InGaP2 in I-42d, Ga_In–In_Ga double antisite, charge: 0
functional: ML-r2SCAN+rVV10
close anti-site pair energy: 0.08 eV

β-Ga2O3 (-201) contacted by NbCo2Ga
functional: ML-r2SCAN with HSE06 band edges
remark: this method failed a lab check
electron barrier height: 0.15 eV

amorphous Ga71Si11Se11Ge7
functional: ML-r2SCAN+D3
remark: a learned potential made the glass
formation energy: -0.38 eV per atom

crystalline Nb3MoC4 on amorphous HfO2 with 7 O/nm² between them
functional: ML-r2SCAN
remark: a learned potential made the glass; this method failed a lab check
WF_eff: 4.39 eV

SrSn(PO4)2 in C2/m, (001) surface, from the bulk band edges
functional: ML-HSE06
ionization energy: 5.53 eV

AlGaN2 (10-10) contacted by Zr3Ir
functional: ML-r2SCAN with HSE06 band edges
remark: this method failed a lab check
electron barrier height: 1.63 eV

Li2CdSnOS3 in Pc
functional: ML-r2SCAN
electronic dielectric permittivity ε_el (r2SCAN meta-GGA): 4.45

Ca7Mg4Zn3Pd12(112) in I4/mmm
functional: ML-r2SCAN
γ_surf: 0.97 J m⁻²